Neural-network predictions (not simulated directly):

| crystal | theory | remark | work of interfacial separation per unit area [J/m²] |
|---|---|---|---|
| CrB-type NbB(111)/Ta(110) interface | ML-r2SCAN+rVV10 | this method failed a lab check | 4.97 |
| MnP-type NiGe(111)/Mo(110) interface | ML-r2SCAN+rVV10 | this method failed a lab check | 3.84 |